formula, symmetry, method, electronic part of the relative permittivity (εel)
NiCoCr4S8, P212121, ML-DFT-r2SCAN, 13.1